Surrogate-model predictions

monoclinic HfO2, first-neighbour pair formed by Mo substituting for Hf and an interstitial F atom by ML-HSE06 (remark: shallow levels aren't counted) => thermodynamic -1/-2 level above the valence band 4.7 eV
quartz-type GeO2, In_Ge-Mg_Ge complex by surrogate HSE06 (remark: shallow levels aren't counted) => -1/-2 level relative to the VBM 3.55 eV
α-quartz SiO2, Fe replacing a Si atom next to Ge in place of one Si atom by estimated HSE06 (remark: shallow levels aren't counted) => position of the 0/-1 level above the VBM 2.27 eV
wurtzite GaN (P63mc), Be_i-Ga_i pair by ML-predicted HSE06 (remark: shallow levels aren't counted) => ε(+2/+1) above the valence band maximum 2.59 eV
cubic ZnSe, Sn occupying one Zn site with a single B atom replacing Zn as its nearest neighbour by estimated HSE06 (remark: shallow levels aren't counted) => thermodynamic charge transition level (+3/+1) from the valence band 1.17 eV
wurtzite AlN, Sn substituting for Al next to Li at an interstitial site by ML-HSE06 (remark: shallow levels aren't counted) => ε(0/-1) referenced to the valence band edge 5.42 eV
bixbyite In2O3 (Ia-3), 1NN complex of one Si atom in place of a host In atom with the Br_O substitutional defect by surrogate HSE06 (remark: shallow levels aren't counted) => +4/+2 thermodynamic level (from VBM) 0.29 eV
sinoite (Si2N2O), nearest-neighbour pair of an interstitial Fe atom and O substituting for N by surrogate HSE06 (remark: shallow levels aren't counted) => energy of the -1/-2 transition above the valence band top 5.81 eV
HfSiO4 (I41/amd), 1NN complex of the P-on-Hf substitution with the In_Hf substitutional defect by surrogate HSE06 (remark: shallow levels aren't counted) => 0/-2 level, VBM-referenced 4.81 eV
rutile TiO2 (P42/mnm), single Be atom replacing Ti paired with Si occupying one O site at nearest-neighbour distance by ML-estimated HSE06 (remark: shallow levels aren't counted) => position of the +4/+2 level above the VBM 2.09 eV
InGaZnO4 (P2/m), Na replacing a Zn atom beside substitutional Al on the Zn sublattice, an ordered alloy by ML-predicted HSE06 (remark: shallow levels aren't counted) => transition level above valence band (+1/0) 0.1 eV
α-Al2O3 (R-3c), La at a site normally held by Al and the Mn interstitial side by side by ML-estimated HSE06 (remark: shallow levels aren't counted) => thermodynamic +1/0 level above the valence band 5.44 eV
hexagonal La2O3, carbon in place of one oxygen atom paired with a vacancy on the oxygen site by estimated HSE06 (remark: shallow levels aren't counted) => E(+8/+6) − E_VBM 1.98 eV
diamond cubic silicon, vanadium interstitial adjacent to a substitutional Zn impurity by ML-DFT-HSE06 (remark: shallow levels aren't counted) => transition level above valence band (+1/0) 0.44 eV
zircon, ZrSiO4, As on O's site next to Lu on Si's site by ML-predicted HSE06 (remark: shallow levels aren't counted) => ε(+3/+2) referenced to the valence band edge 1.65 eV
β-Si3N4, nearest-neighbor pair of Sn replacing a Si atom and a C_N substitution by estimated HSE06 (remark: shallow levels aren't counted) => thermodynamic -1/-3 level above the valence band 4.9 eV
4H-SiC, complex of an Al atom occupying a C site and a H atom at an interstitial site by ML-predicted HSE06 (remark: shallow levels aren't counted) => transition level above valence band (+1/0) 0.75 eV
2H-WSe2, one C atom in place of a host Se atom directly beside a single Ca atom replacing W by ML-estimated HSE06 (remark: shallow levels aren't counted) => location of ε(+1/0) above the valence band edge 0.08 eV
zinc-blende GaAs (F-43m), substitutional Ta on the Ga site immediately neighbouring Se at a site normally held by As by ML-estimated HSE06 (remark: shallow levels aren't counted) => transition level for +2/+1 relative to the VBM 0.37 eV
cubic diamond (C), Ge on C's site next to interstitial Cl by ML-HSE06 (remark: shallow levels aren't counted) => thermodynamic charge transition level (0/-1) from the valence band 4.17 eV
β-Ga2O3, In at a Ga site beside substitutional I on the O sublattice by ML-predicted HSE06 (remark: shallow levels aren't counted) => transition level above valence band (+3/+2) 0.48 eV
HfZrO4 (Pc), La_Zr substitutional defect as a nearest neighbour of Hf on the O sublattice, an ordered alloy by ML-HSE06 (remark: shallow levels aren't counted) => position of the +6/+5 level above the VBM 0.31 eV
rhombohedral LaAlO3, Cd_La-Si_La pair by ML-estimated HSE06 (remark: shallow levels aren't counted) => location of ε(+3/+2) above the valence band edge 0 eV
monoclinic ZrO2, nearest-neighbour pair of substitutional Be on the Zr site and an empty O lattice site by surrogate HSE06 (remark: shallow levels aren't counted) => E(-1/-2) − E_VBM 4.9 eV
bixbyite Y2O3, nearest-neighbor pair of interstitial Fe and La substituting for Y by surrogate HSE06 (remark: shallow levels aren't counted) => +3/+2 level relative to the VBM 1.29 eV